Approximate values from a learned model (not calculations)

When AlBiSe3 [R-3] is calculated with ML-r²SCAN+rVV10, the total (electronic + ionic) dielectric constant is 26.6.
When a (01-12) slab of rhombohedral Mg2InGa3O8 [R-3m, #166] (from the bulk band edges) is calculated with ML-HSE06 hybrid DFT, the valence band maximum below the vacuum level is 7.44 eV.
We ran an ML model of the study of adsorption in HSE06+D4 (starting from r²SCAN's structures) on a (001) slab of triclinic Fe3PdB2 [P-1, #2] and found that its OH adsorption energy (HSE06+D4) is -0.53 eV.
When tetragonal Mg2PdIn [P4/mmm, #123] is calculated with ML-r2SCAN meta-GGA, the bulk modulus B0 is 66 GPa.
We ran an ML model of a dielectric-dependent hybrid + spin-orbit coupling on a β-(InxGa1−x)2O3 (x = 0.125)/β-AlInxGa1−xO3 (x = 0.25) heterostructure grown on β-Al0.75Ga1.25O3(001) (remark: this method failed a lab check) and found that its conduction-band offset (second layer minus the first layer) is 0.73 eV.
We ran ML-r²SCAN on a learned potential's paths on migration of the Co interstitial in orthorhombic MnCoSi [Pnma, #62] (path: the easiest) and found that its migration barrier is 1.02 eV.
We ran ML-r²SCAN+rVV10 on a-In0.72Sn0.17Zr0.11Ox (remark: a learned potential made the glass) and found that its energy of formation is -2.00 eV per atom.
When antisite As on the Tl sublattice in monoclinic TlAl2As3 [Cc, #9] is calculated with ML-HSE06 hybrid DFT (remark: further charges may be stable), the acceptor level (0/−) above Ev is 1.62 eV.
We ran ML-r2SCAN meta-GGA on trigonal CaAl2Ir3O10 [P3m1, #156] and found that its predicted band gap is 0.00 eV.
When the Ni(111)/MgTiO3(0001) (ilmenite type) interface is calculated with ML-r²SCAN+rVV10 with HSE06 band edges, the n-type Schottky barrier height is 2.14 eV.
When a (110) slab of tetragonal BaXeF8 [P422, #89] (from the bulk band edges) is calculated with ML-HSE06 hybrid DFT, the valence band maximum below the vacuum level is 10.28 eV.
When monoclinic Ru63Sb [C2/m, #12] is calculated with ML-r2SCAN meta-GGA, the bulk modulus B0 is 334 GPa.
We ran an ML model of a learned potential on a-S0.34Ge0.32As0.2Si0.11Se0.03 and found that its density ρ is 3.49 g/cm³.
When monoclinic Ga4Cu3Ir21Au20 [Pm, #6] is calculated with ML-r2SCAN meta-GGA, the bulk modulus B0 is 204 GPa.
When amorphous silicon lanthanum yttrium oxynitride (Si0.56La0.39Y0.05O0.296N0.99) is calculated with ML-r²SCAN+rVV10 (remark: a learned potential made the glass), the density ρ is 4.79 g/cm³.
We ran ML-r²SCAN+rVV10 with HSE06 band edges on a cubic Li2S(110)/trigonal SiO2(10-10) stack and found that its valence-band offset (film minus the substrate) is 2.69 eV.
When a-S0.54Se0.26Sb0.2 is calculated with ML-r²SCAN+rVV10 (remark: a learned potential made the glass), the E is 15.4 GPa.
When the As_Co–Co_As double antisite in cubic TiCoAs [F-43m, #216] (charge: 0) is calculated with ML-r2SCAN meta-GGA, the formation energy of a pair of neighbouring anti-site defects is 4.28 eV.
We ran an ML model of the study of a defect (r²SCAN, against HSE06's band edges) on a F interstitial defect in tetragonal Ge2HfO6 [P4_2/mnm, #136] (remark: further charges may be stable) and found that its defect formation energy (DFE) with EF at the center of the band gap, under defect-favoring growth conditions is 3.55 eV.
When vacancy-mediated In self-diffusion in cubic In4Sb3As [P-43m, #215] (ion charge: 3, path: the easiest) is calculated with ML-r²SCAN+rVV10 on a learned potential's paths, the migration barrier is 1.43 eV.
When HfSiO4 with a Pt3Ti overlayer is calculated with ML-r2SCAN meta-GGA (remark: a learned potential made the glass; this method failed a lab check), the gate electrode EWF is 4.91 eV.
We ran ML-r2SCAN meta-GGA on an isolated Ir solute atom in body-centered cubic Nb and found that its heat of solution ΔH_sol from the pure element is -1.84 eV.
When Wadsley–Roth Nb9O21(PO4) [I-4, #82] is calculated with ML-r2SCAN meta-GGA (remark: without LO-TO splitting), the highest-frequency Γ mode without LO–TO splitting is 1062 cm⁻¹.
We ran ML-r2SCAN meta-GGA on orthorhombic K4Zn2SnSi [Amm2, #38] and found that its bulk modulus B0 is 17.4 GPa.
When monoclinic Fr2K3H5 [C2/m, #12] is calculated with ML-r²SCAN+rVV10, the electron effective mass m* is 0.51 mₑ.
We ran ML-r²SCAN+rVV10 on a (001) slab of tetragonal Ag2HgZnBr4 [I-42m, #121] and found that its surface energy γ is 0.17 J/m².
When a-As0.52Te0.21Sb0.14S0.13 is calculated with ML-r²SCAN+rVV10 (remark: a learned potential made the glass), the energy of formation is 0.06 eV per atom.
We ran ML-r²SCAN+rVV10 with HSE06 band edges on the Zr(0001)/BaO-ended BaTiO3(001) (cubic perovskite type) interface and found that its n-type Schottky barrier height is 0.06 eV.
We ran ML-r²SCAN+rVV10 on a Zn(10-10) contact to TiS3 monolayer and found that its work of separation without relaxation is 0.45 J/m².
When a (10-17) slab of rhombohedral Pd3Ge4 [R-3m, #166] is calculated with ML-r²SCAN+rVV10, the work function Φ is 4.65 eV.
When a-Nb0.53Lu0.47Ox is calculated with ML-r2SCAN meta-GGA (remark: a learned potential made the glass), the static dielectric constant is 18.6.
We ran ML-r2SCAN meta-GGA on hexagonal SrAg5 [P6/mmm, #191] (remark: without LO-TO splitting) and found that its highest-frequency Γ mode without LO–TO splitting is 177 cm⁻¹.